Learned estimates of DFT results for known or invented materials (not simulated directly).

ML-r²SCAN gives LaTl2O4Cl in P21/c, monoclinic (at a temperature of 300 K) a k_L (no isotope scattering) of 1.93 W/(m·K).
ML-r2SCAN+rVV10 gives ZrSiTe4 in Cmc21, orthorhombic (at a temperature of 300 K) a k_L (no isotope scattering) of 4.4 W/(m·K).
ML-r²SCAN predicts that CaSrV4N8 in P-31m, trigonal has a r2SCAN-BTE orientationally averaged lattice thermal conductivity at 300 K in the isotopically pure limit of 6.3 W/(m·K).
ML-r²SCAN predicts that SmAl4C3N in P-42m, tetragonal (at a temperature of 300 K) has a k_L (no isotope scattering) of 15.1 W/(m·K).